Estimates from a network trained on simulations for real and hypothetical materials (not calculations):

ML-r²SCAN+rVV10 gives CsZn3I7 in P3m1 a modulus of elasticity in shear of 7 GPa.

ML-GGA-PBEsol gives Sc6Ta5Zn5Fe4 in P-3m1 a modulus of elasticity in shear of 53 GPa.

ML-r²SCAN gives PbSbO2Te in I-43m a modulus of elasticity in shear of 22 GPa.

ML-r²SCAN+rVV10 gives SrAgNbS4 in P21/m a modulus of elasticity in shear of 12 GPa.

ML-r²SCAN predicts that Ba2H3Cl in Fmm2 has a modulus of elasticity in shear of 18 GPa.

ML-GGA-PBEsol gives LiPt2Ba2 in P63/mmc a modulus of elasticity in shear of 16 GPa.

ML-r²SCAN gives LaYSc2Se4 in P2/m a modulus of elasticity in shear of 38 GPa.

ML-r²SCAN gives strontium cobaltite in P4/mbm a modulus of elasticity in shear of 76 GPa.

ML-r²SCAN+rVV10 gives Na3Ag3Sb2 in R-3m a modulus of elasticity in shear of 16 GPa.

ML-r²SCAN predicts that ZrTiAu2Ge4 in P4mm has a modulus of elasticity in shear of 55 GPa.

ML-r²SCAN predicts that SiNi2Pt in I-4m2 has a modulus of elasticity in shear of 77 GPa.

ML-r²SCAN gives VW3Cr2 in P4/mmm a modulus of elasticity in shear of 122 GPa.

ML-r²SCAN gives Ti4TaIn3 in I4/mmm a modulus of elasticity in shear of 52 GPa.

ML-LDA predicts that Lu3Cu6Si2Au9 in Pmmn has a modulus of elasticity in shear of 42 GPa.

ML-r²SCAN gives Zr4TaNbGa2 in P4/mmm a modulus of elasticity in shear of 41 GPa.

ML-r²SCAN gives Zn2In4AgPd in R3m a modulus of elasticity in shear of 21 GPa.